N8SrTi5Zr3 (Cmmm, orthorhombic) | ML-DFT (r2SCAN) | atomisation energy per atom: 6.5 eV/atom